Estimates for ideal, clean interfaces

{"formula": "P6/mmm YCu5(11-21) on I4/mmm NbGa3(101)", "xc": "estimated r²SCAN+rVV10", "work of separation per unit area [J/m2]": 2.94}
{"formula": "I41/amd WB(001) on Pnma BaCu2S2(001)", "xc": "estimated r²SCAN+rVV10", "remark": "this method failed a lab check: work of separation", "work of separation per unit area [J/m2]": 1.94}
{"formula": "Fm-3m Au(111) on Fm-3m YB12(110)", "xc": "estimated r²SCAN+rVV10", "work of separation per unit area [J/m2]": 2.39}
{"formula": "BaCO3(100) deposited on GdAlO3(110)", "xc": "estimated r²SCAN+rVV10", "work of separation per unit area [J/m2]": 1.44}